Rough figures, taken from calculations and perturbed at random

* baddeleyite-type hafnium oxide, complex of hafnium-site silicon and hafnium-site tungsten: approximate HSE06 binding energy (positive if they attract) (between neutral defects) 0.2 eV
* corundum (alumina), complex of aluminum-site zinc and aluminum-site zinc: approximate HSE06 binding energy (positive if they attract) (Zn_Al(0) + Zn_Al(0) → Zn_Al–Zn_Al(0)) -0.02 eV
* c-indium oxide, complex of indium-site tin and hydrogen at an interstitial site: approximate HSE06 binding energy (positive if they attract) (Sn_In(+1) + H_i(+1) → Sn_In–H_i(+2)) 0.08 eV
* silicon, complex of a substitutional antimony impurity and a substitutional antimony impurity: approximate HSE06 binding energy (positive if they attract) (Fermi level at the conduction band's bottom) -0.39 eV
* monoclinic HZO (space group Pc, #7), complex of zirconium-site aluminum and oxygen-site fluorine, ordered alloy structure: approximate HSE06 binding energy (positive if they attract) (Al_Zr(-1) + F_O(0) → Al_Zr–F_O(-1)) 0.63 eV
* zinc oxide, complex of zinc-site indium and hydrogen at an interstitial site: approximate HSE06 binding energy (positive if they attract) (In_Zn(+1) + H_i(+1) → In_Zn–H_i(+2)) -0.48 eV
* wurtzite AlN (space group P63mc), B on Al's site next to Si on Al's site: approximate HSE06 binding energy (positive if they attract) (between neutral defects) -0.5 eV
* InGaZnO4 (space group P2/m), Hf on In's site next to interstitial F, an ordered alloy: approximate HSE06 (remark: the host may rearrange around Hf_In–F_i(+1); Hf_In–F_i can rearrange into a lower defect; F_i can rearrange into a lower defect) binding energy (positive if they attract) (Hf_In(+1) + F_i(0) → Hf_In–F_i(+1)) 0.35 eV
* β-gallium oxide (space group C2/m, #12), complex of oxygen-site chlorine and gallium-site zinc: approximate HSE06 binding energy (positive if they attract) (Fermi level at the host's own trapped hole's level) 0.25 eV
* 4H-SiC (space group P63mc), B on C's site next to B on C's site: approximate HSE06 binding energy (positive if they attract) (Fermi level at the valence band's top) 0.96 eV
* β-silicon nitride, complex of nitrogen-site carbon and silicon-site phosphorus: approximate HSE06 (remark: some electrons of C_N–P_Si(-4) may be the host's own; C_N–P_Si(-4) may not be converged; some electrons of P_Si(-3) may be the host's own) binding energy (positive if they attract) (Fermi level at the conduction band's bottom) -1.3 eV
* m-zirconia, complex of zirconium-site germanium and zirconium-site germanium: approximate HSE06 binding energy (positive if they attract) (between neutral defects) 0.28 eV
* gallium arsenide, complex of gallium-site magnesium and arsenic-site silicon: approximate HSE06 binding energy (positive if they attract) (between neutral defects) -0.38 eV
* indium phosphide, complex of indium-site beryllium and indium-site beryllium: approximate HSE06 (remark: the host may rearrange around Be_In–Be_In(0)) binding energy (positive if they attract) (Be_In(-1) + Be_In(-1) + 2 h⁺ → Be_In–Be_In(0)) 0.4 eV
* wurtzite GaN (space group P63mc), Al on Ga's site next to interstitial F: approximate HSE06 (remark: Al_Ga–F_i can rearrange into a lower defect; F_i can rearrange into a lower defect) binding energy (positive if they attract) (Al_Ga(0) + F_i(-1) → Al_Ga–F_i(-1)) 0.37 eV
* cadmium telluride, complex of cadmium-site silver and a cadmium-site vacancy: approximate HSE06 (remark: Ag_Cd–v_Cd can rearrange into a lower defect) binding energy (positive if they attract) (between neutral defects) 0.17 eV